Properties predicted by machine learning (not simulated directly)

[ML-r2SCAN] Ba2Gd2MgTi3O12 [P1], (001) surface: surface energy σ = 1.07 J m-2